formula  space group  functional  dE_g/dP [meV/GPa]
S4 Sr1 Tl2  Cccm  ML-DFT (r2SCAN)  20
B2 Ca1 O6 Tc1  R-3  ML-DFT (r2SCAN)  2
C22H24CuN4O4  P-1  ML-r2SCAN+rVV10  -13
Ag3 Sc1 Se3  R-3  ML-DFT (r2SCAN)  24
BeCdHg2Se4  I-42m  ML-r2SCAN+rVV10  40
Ca3 Ge1 Te4  Pmn21  ML-r2SCAN+rVV10  -80
Co3 Cu3 Ge4 S9 Se1  P-1  ML-DFT (r2SCAN)  -11
Ag8 Hf4 O20 Sn1 Ti3  P2/m  ML-DFT (r2SCAN)  1